Estimates, from a fitted model

For each compound: ML-estimated shear modulus [GPa]; ML-estimated Young's modulus [gigapascals]
TiCa₂GeS₆: 26.1, 66
Al₂Rh₃S₂: 68, 176
Ti₂N₂O (#36): 70, 187
FeI: 11.5, 30.7
KNbTe: 15.7, 40.9
Fe₂InGd (#225): 40.9, 107
Cu₄LuS: 44.5, 119
Ge6Sb5 (C2/c): 28.9, 73
AlC4SiTa6: 132, 326
Cs₀.₈Rb₀.₂Cl: 9.3, 23.5
TiMnSb₂Pt₂: 44.5, 117
Ce0.9Bi0.1Co1.85As2: 60, 153
Ni₂SiH₂O₅: 52, 132
FeNbW: 101, 281
Lu2Se3: 28.7, 74
AlMn₂C: 93, 224
AlPd₂SbTi₂: 52, 141
WNiLuLiS₆: 27.3, 69
SiC₀.₉₅N₀.₀₅: 174, 405
MgSr₃P₂O₉: 58, 139
Na₂Ga₀.₁Ge₀.₉Se₃ (#44): 10.1, 25.7
Li0.2Pd0.8: 46.0, 127
ZrNd₆Se₁₁: 34.7, 88
MgLiF₃: 52, 125